Estimates for ideal, clean interfaces

| Formula | Functional | Remark | Result |
|---|---|---|---|
| trigonal CaCd₂P₂(10-11) deposited on ilmenite-type CaSnO₃(01-12) | ML-estimated r2SCAN+rVV10 | - | work of interfacial separation 0.99 J m⁻² |
| monoclinic ZrS₃(001) deposited on orthorhombic RuSb₂(010) | ML-estimated r2SCAN+rVV10 | - | work of interfacial separation 0.29 J m⁻² |
| Nb-terminated Nb₂AlC(0001) (211 MAX structure)–Au(001) interface | ML-estimated r2SCAN+rVV10 | this method has passed no lab check, and failed one on pairs that react | work of separation (WoS) 4.38 J m⁻² |
| cubic Sr₃SnO(110) deposited on rhombohedral RbLuSe₂(10-14) | ML-estimated r2SCAN+rVV10 | this method failed a lab check: work of separation | work of interfacial separation 0.45 J m⁻² |
| W₂C(101) (ζ-Fe2N structure)–In(101) interface | ML-estimated r2SCAN+rVV10 | this method has passed no lab check, and failed one on pairs that react | work of separation (WoS) 2.55 J m⁻² |
| fcc Ni(111) deposited on tetragonal Zr₃Te(110) | ML-estimated r2SCAN+rVV10 | - | work of interfacial separation 4.32 J m⁻² |
| cubic NaBr(100) deposited on tetragonal AlInP₂(100) [zincblende (110)] | ML-estimated r2SCAN+rVV10 | - | work of interfacial separation 0.25 J m⁻² |
| orthorhombic Nb₃B₄(101) deposited on B20 PdGa(110) | ML-estimated r2SCAN+rVV10 | - | work of interfacial separation 3.37 J m⁻² |
| C15 YPt₂(110) deposited on tetragonal VNi₃(101) | ML-estimated r2SCAN+rVV10 | - | work of interfacial separation 4.67 J m⁻² |
| cubic ZrC(100) deposited on orthorhombic Ti₉Se₂(010) | ML-estimated r2SCAN+rVV10 | - | work of interfacial separation 2.62 J m⁻² |
| rhombohedral Pt₂Te₃(0001) deposited on body-centered tetragonal In(101) | ML-estimated r2SCAN+rVV10 | - | work of interfacial separation 0.56 J m⁻² |
| trigonal Sc₂C(0001) deposited on orthorhombic Ca₃GeO(110) | ML-estimated r2SCAN+rVV10 | this method failed a lab check: work of separation | work of interfacial separation 1.54 J m⁻² |
| cubic ZrB₁₂(100) deposited on orthorhombic Bi₂GeO₅(100) | ML-estimated r2SCAN+rVV10 | this method failed a lab check: work of separation | work of interfacial separation 2.48 J m⁻² |
| orthorhombic InGaN₂(100) [wurtzite (11-20)] deposited on cubic C(100) | ML-estimated r2SCAN+rVV10 | - | work of interfacial separation 4.55 J m⁻² |
| perovskite Ti₃AlC(100) deposited on C15 PrMg₂(110) | ML-estimated r2SCAN+rVV10 | - | work of interfacial separation 2.33 J m⁻² |
| rock-salt TbAs(100) deposited on hexagonal NbN(10-12) | ML-estimated r2SCAN+rVV10 | - | work of interfacial separation 2.65 J m⁻² |
| R-3 BaSnF6(11-20) on I4/mmm Ca2ZnN2(001) | ML-estimated r2SCAN+rVV10 | - | work of interfacial separation 0.67 J m⁻² |
| cubic NaBr(110) deposited on orthorhombic BaTiO₃(100) | ML-estimated r2SCAN+rVV10 | - | work of interfacial separation 0.8 J m⁻² |
| bcc Na(100) deposited on orthorhombic Zn₂SnO₄(001) [spinel (100)] | ML-estimated r2SCAN+rVV10 | this method failed a lab check: work of separation | work of interfacial separation 1.39 J m⁻² |
| cubic PdCu₃(100) deposited on orthorhombic Ru₅Si₃(010) | ML-estimated r2SCAN+rVV10 | - | work of interfacial separation 3.72 J m⁻² |
| tetragonal Pd₄Se(100) deposited on bcc Nb(110) | ML-estimated r2SCAN+rVV10 | - | work of interfacial separation 4.67 J m⁻² |
| orthorhombic ZnGeN₂(100) deposited on HfO₂(001) (Pbca) | ML-estimated r2SCAN+rVV10 | - | work of interfacial separation 1.83 J m⁻² |
| Cmce Ga(111) on P63/mmc PtSn(10-10) | ML-estimated r2SCAN+rVV10 | - | work of interfacial separation 1.82 J m⁻² |
| monoclinic YTaO₄(001) deposited on α-BiNbO₄(010) | ML-estimated r2SCAN+rVV10 | - | work of interfacial separation 0.45 J m⁻² |